# Learned estimates of DFT results for known or invented materials (not first-principles results)

ML-hybrid DFT (HSE06) run on Sn4Zr3TiO12 [R3m, #160] finished: static dielectric constant = 34.2